Surrogate-model predictions

crystal, method, ideal work of separation (W_sep) [J/m2]
SrZn2As2(0001) (P-3m1) on an Er2O2Se(0001) (P-3m1) substrate, estimated r2SCAN+rVV10, 0.83